Machine-learning estimates, not calculations

Formula & Symmetry & Case & Method & Remark & Transition level ε(2-/0) measured from the VBM [eV] \\
\hline
monoclinic HfO2 & P21/c & Ca on Hf's site next to interstitial Be & ML-estimated hybrid DFT (HSE06) & shallow levels aren't counted & 4.9 \\